In₀.₆₈₇₅Al₀.₂₅Ga₀.₀₆₂₅As/InₓGa₁₋ₓSb (x = 0.0625) interface, strained to InAs (001) by ML-HSE06 + spin-orbit coupling (remark: this method failed a lab check) → electron barrier from the first layer into the second 0.57 eV
R-3m NaTlO2(10-14) on F-43m BAs(110) by ML-r²SCAN+rVV10 with HSE06 band edges → valence offset (film less substrate) -1.81 eV
hexagonal InYO₂N [#185] by ML-r2SCAN → formation energy -2.03 eV per atom
trigonal Y₃MgZr₃Zn₂ [#156] by ML-r2SCAN → phonon-limited resistivity at 300 K 148 μΩ cm